Formula; Space group; Theory; Lowest-energy plasmon [eV]
Ca2Pt4N3Ge; P-4m2, tetragonal; ML-r²SCAN; 13.8